Y3GaGe6As2S8 [P-3m1], neutral S vacancy, S-rich by ML-r2SCAN meta-GGA => formation energy 3.37 eV
RhPt3 [P4/mmm], neutral Rh vacancy, Rh-rich by ML-r2SCAN meta-GGA => formation energy 0.85 eV
SnAu4Mg [F-43m, #216], neutral missing Sn atom, Sn-rich by ML-r2SCAN meta-GGA => formation energy 0.54 eV
NiAgSbO4 [Imma, #74], neutral missing O atom, O-rich by ML-r2SCAN+U => formation energy 2.92 eV
Sb2O5 [C2/m], neutral Sb vacancy, Sb-rich by ML-r2SCAN+rVV10 => formation energy 9.90 eV
PdZr4P [P4/mcc, #124], neutral missing P atom, P-rich by ML-r2SCAN meta-GGA => formation energy 3.74 eV
MnY6Ge2S14 [P3, #143], neutral missing S atom, S-rich by ML-r2SCAN meta-GGA => formation energy 1.91 eV
CdHgSe2 [I-42d, #122], neutral missing Se atom, Se-rich by ML-r2SCAN+rVV10 => formation energy 1.85 eV
Nb13LiO33 [C2/m, #12], neutral missing O atom, O-rich by ML-r2SCAN meta-GGA => formation energy 4.01 eV
Rh3SmC [Pm-3m, #221], neutral missing Sm atom, Sm-rich by ML-r2SCAN meta-GGA => formation energy 4.18 eV
Ba8P4Br3F [R-3m], neutral Ba vacancy, Ba-rich by ML-r2SCAN+rVV10 => formation energy 4.57 eV
MoC [P-6m2, #187], neutral missing C atom, C-rich by ML-r2SCAN meta-GGA => formation energy 2.09 eV
Ta2Ba4O9 [P-3c1, #165], neutral missing O atom, O-rich by ML-HSE06 hybrid DFT => formation energy 5.98 eV
Pd5Ba2Ge4 [Fmmm, #69], neutral missing Ge atom, Ge-rich by ML-r2SCAN meta-GGA => formation energy 1.16 eV
Pd4Sn2Pt3Rh3 [P-3m1, #164], neutral missing Pt atom, Pt-rich by ML-r2SCAN+rVV10 => formation energy 1.01 eV
CoCd2AgO4 [I-42m, #121], neutral missing O atom, O-rich by ML-r2SCAN meta-GGA => formation energy 2.09 eV
Co3Mo [Fm-3m], neutral Co vacancy, Co-rich by ML-r2SCAN meta-GGA => formation energy 1.50 eV
Ta2IrTeO10 [P1, #1], neutral missing O atom, O-rich by ML-r2SCAN meta-GGA => formation energy 1.92 eV
Ta13Lu6Sr2N16 [P4mm, #99], neutral missing N atom, N-rich by ML-r2SCAN meta-GGA => formation energy 2.16 eV
infinite-layer CuBaO2, neutral missing O atom, O-rich by ML-r2SCAN meta-GGA => formation energy 1.93 eV
Fe2SrSi2 [I4/mmm, #139], neutral missing Si atom, Si-rich by ML-r2SCAN meta-GGA => formation energy 2.65 eV
Ga2Fe3Si4 [Cmcm, #63], neutral missing Fe atom, Fe-rich by ML-r2SCAN meta-GGA => formation energy 1.74 eV
AgGeTe2 [Pmn21, #31], neutral missing Te atom, Te-rich by ML-r2SCAN+rVV10 => formation energy 0.99 eV
Ta3Be6BiSe14 [R3m], neutral Se vacancy, Se-rich by ML-r2SCAN meta-GGA => formation energy 2.40 eV
Sn2Sc [Cmcm, #63], neutral missing Sn atom, Sn-rich by ML-r2SCAN meta-GGA => formation energy 1.16 eV
InZn2NaTe4 [Cm, #8], neutral missing Zn atom, Zn-rich by ML-r2SCAN+rVV10 => formation energy 1.89 eV
NpYLi2O6 [R-3, #148], neutral missing Np atom, Np-rich by ML-r2SCAN meta-GGA => formation energy 14.73 eV
V2TiSrO8 [C2/c, #15], neutral missing vanadium atom, V-rich by ML-r2SCAN+U => formation energy 11.67 eV
GdTm3O6 [R3], neutral O vacancy, O-rich by ML-r2SCAN meta-GGA => formation energy 7.14 eV
MgTl2SiO4 [Pc, #7], neutral missing Tl atom, Tl-rich by ML-r2SCAN meta-GGA => formation energy 2.47 eV
In7GaSb8 [F-43m], neutral In vacancy, In-rich by ML-r2SCAN+rVV10 => formation energy 2.34 eV
Zr2NaN3 [I4/mmm, #139], neutral missing N atom, N-rich by ML-r2SCAN meta-GGA => formation energy 3.37 eV